## Pb impurity in Ag at T = 600 K
ML-r²SCAN results
ΔG_seg (bulk → GB): -0.3 eV

## Na impurity in Rh at T = 650 K
ML-r²SCAN results
ΔG_seg (bulk → GB): -0.7 eV